Estimates from a network trained on simulations for known or invented materials (not simulated directly).

Formula  Space group  Theory  Interband ε2 (3 eV)
TiCo₂Ge₄Os  R3m  ML-r2SCAN  15.5